Properties predicted by machine learning for possibly hypothetical materials:

Zn<sub>2</sub>Sn<sub>2</sub>As<sub>3</sub>P (space group C2), Li at the Zn position (Li<sub>Zn</sub>); ML-DFT-HSE06 (remark: further charges may be stable); trap level E<sub>t</sub> − E<sub>v</sub> (0/-): 0.01 eV
SrSiF<sub>6</sub> (space group R-3m); ML-DFT-r2SCAN; effective mass of holes: 3.11 mₑ
ScSSe (space group Cmcm), (100) surface; ML-r2SCAN+rVV10; surface formation energy: 0.51 J/m²
In<sub>0.0625</sub>Ga<sub>0.9375</sub>Sb/In<sub>0.75</sub>Al<sub>0.25</sub>As<sub>0.75</sub>Sb<sub>0.25</sub> heterojunction on InAs(001); ML-HSE06 + SOC (remark: this method failed a lab check); VBO (In<sub>0.0625</sub>Ga<sub>0.9375</sub>Sb − In<sub>0.75</sub>Al<sub>0.25</sub>As<sub>0.75</sub>Sb<sub>0.25</sub>): 0.52 eV
Sb(0001) on Al-ended Ti3AlC2(0001) (312 MAX structure); ML-r2SCAN+rVV10 (remark: this method failed a lab check); work of separation: 0.84 J/m²
In<sub>0.625</sub>Al<sub>0.375</sub>As<sub>0.3125</sub>P<sub>0.6875</sub>/In<sub>0.3125</sub>Al<sub>0.5</sub>Ga<sub>0.1875</sub>As heterojunction on InP(001); ML-HSE06 + SOC (remark: this method failed a lab check); CBO (In<sub>0.3125</sub>Al<sub>0.5</sub>Ga<sub>0.1875</sub>As − In<sub>0.625</sub>Al<sub>0.375</sub>As<sub>0.3125</sub>P<sub>0.6875</sub>): -0.10 eV
Sc3Pt4 (space group R-3); ML-DFT-r2SCAN; shear modulus μ: 31.6 GPa
Hf<sub>2</sub>MoCo<sub>3</sub> (space group P4mm); ML-DFT-r2SCAN; shear modulus μ: 76 GPa